Estimates, from a fitted model

Columns: ML-estimated Young's modulus [gigapascals]; ML-estimated fusion temperature [K]
C2Cs2Te: 21 908
La0.56Ho2.44NbO7: 190 2296
Ag2Ba6In3Nb5O24: 150 1703
C3Cr2Sm2: 170 1938
Er2In6S3Se9: 54 1242
ordered K2Te0.5Se2.5: 26 728
TeB4: 210 2022
CMo2Sn: 200 1900
Dy15O22: 170 2696
Ti0.54Ta0.22Pt0.2016V0.0384C: 340 2448
AlCCe2: 90 1603
TiC0.9215Si0.0485: 440 3100
MoTiV: 150 1959
Si2TbTl2: 75 1097
CdCu3: 100 1153
Mn2.04Sn1.96: 110 1145
Al0.3Pt3.7: 190 1787
Ga4MgO7: 140 2006
Hf3Si0.8Ge0.2C2: 310 2878
Pd0.96Pt0.04: 140 1776
HfAl1.6Cr0.4 (#194): 200 1920
Ce5N6Ti: 200 2340
Y0.56Zr0.44O1.926: 230 2592
Cr2C: 330 1942